Properties predicted by machine learning for known or invented materials (not simulated directly):

compound; space group; method; result
MgHfC; P3m1; ML-r2SCAN; Im ε_inter at ħω = 2 eV 12
Ca₃Ir₂O₂Br; I4̄m2; ML-r2SCAN+rVV10; maximum local magnetic moment 0.22 μ_B